Values estimated by a neural network for known or invented materials (not first-principles results)

When a neutral Te vacancy in Li2BaMgTe3 (C2/m) (Te-rich) is calculated with ML-r2SCAN, the defect formation energy is 3.8 eV.